Estimates for ideal, clean interfaces

According to surrogate r2SCAN+rVV10, a Tc(0001) [P63/mmc]/CaZnF4(112) [I41/a] stack (remark: this method failed a lab check: work of separation) has an ideal work of separation (W_sep) of 1.04 J/m². According to surrogate r2SCAN+rVV10, a NdCd(110) [Pm-3m]/Ca3BiN(110) [Pm-3m] stack (remark: this method failed a lab check: work of separation) has an ideal work of separation (W_sep) of 1.33 J/m². According to surrogate r2SCAN+rVV10, a MoP2(010) [Cmc21]/GaSe(0001) [P-6m2] stack (remark: this method failed a lab check: work of separation) has an ideal work of separation (W_sep) of 0.27 J/m². At the surrogate r2SCAN+rVV10 level, a PrOCl(001) [P4/nmm]/BP(100) [F-43m] stack shows an ideal work of separation (W_sep) of 0.27 J/m².